Surrogate-model predictions

ML-predicted r2SCAN+rVV10 gives P6222 NbSi2(10-11)/Pnma Ca2Si(001) (remark: this method failed a lab check: work of separation) an interface separation energy of 1.96 J/m².
ML-predicted r2SCAN+rVV10 predicts that P6/mmm LaZn5(10-10)/P21/c LaVO4(010) (remark: this method failed a lab check: work of separation) has an interface separation energy of 1.44 J/m².
ML-predicted r2SCAN+rVV10 gives P42/mnm RuO2(100) on P-31m Ta2N(10-10) an interface separation energy of 4.1 J/m².
ML-predicted r2SCAN+rVV10 gives Pm-3m BaMoO3(111) on Fm-3m Ag(100) an interface separation energy of 2.04 J/m².
ML-predicted r2SCAN+rVV10 gives Fm-3m ThGe(100)/Fm-3m LaS(100) an interface separation energy of 2.04 J/m².
ML-predicted r2SCAN+rVV10 predicts that Pm-3m KMgH3(100)/I-42d ZnSiAs2(100) has an interface separation energy of 0.95 J/m².
ML-predicted r2SCAN+rVV10 gives P63/mmc Ti2AlC(0001) on Fm-3m Ir2P(110) an interface separation energy of 5.5 J/m².
ML-predicted r2SCAN+rVV10 predicts that I-42m V3S(110) on Ibam Ba2ZnAs2(010) (remark: this method failed a lab check: work of separation) has an interface separation energy of 1 J/m².
ML-predicted r2SCAN+rVV10 gives Fm-3m La(100)/I4/mmm TiAl3(112) an interface separation energy of 2.15 J/m².
ML-predicted r2SCAN+rVV10 gives Fddd TiGe2(010)/Pnma SrCO3(100) (remark: this method failed a lab check: work of separation) an interface separation energy of 0.87 J/m².
ML-predicted r2SCAN+rVV10 gives P-6m2 LiPd(10-10)/Pm-3m SrTl(110) an interface separation energy of 2.46 J/m².
ML-predicted r2SCAN+rVV10 gives P63mc CdBr2(0001) [4H polytype]/P-3m1 Hf2N2S(0001) an interface separation energy of 0.24 J/m².